Machine-learning estimates, not calculations

formula	space group	case	functional	result
Si2N2O	Cmc21	first-neighbour pair formed by Mg occupying one Si site and a single Zn atom replacing Si	estimated HSE06	fixed-charge binding energy for Mg_Si(0) + Zn_Si(0) → Mg_Si–Zn_Si(0) 1.42 eV
bulk 2H-WS2	-	chlorine replacing a sulfur atom paired with substitutional manganese on the tungsten sublattice	estimated HSE06	equilibrium binding energy at the conduction band's bottom 0.59 eV
germanium	-	nearest-neighbor pair of an O atom at an interstitial site and a S atom occupying a Ge site	ML-estimated HSE06	binding energy (positive if they attract) (between neutral defects) 0.62 eV
monoclinic HfO2	-	nearest-neighbor pair of substitutional W on the Hf sublattice and Ti replacing a Hf atom	surrogate HSE06	E_B (neutral) 0.12 eV
4H-SiC	-	Sn replacing a Si atom beside Pd substituting for Si	ML-HSE06	pair binding energy at total charge -2 -0.06 eV
zircon, ZrSiO4	-	one Al atom in place of a host Zr atom as a nearest neighbour of the Ni_Zr substitutional defect	ML-HSE06	reaction energy gain for Al_Zr(+1) + Ni_Zr(0) → Al_Zr–Ni_Zr(+1) 0.83 eV
wurtzite GaN	-	copper at a gallium site paired with zinc on the gallium site	ML-HSE06	neutral complex dissociation energy 0.43 eV
α-quartz SiO2	-	B on Si's site next to Y on Si's site	ML-estimated HSE06	charge-conserving binding energy for B_Si(-1) + Y_Si(0) → B_Si–Y_Si(-1) 1.46 eV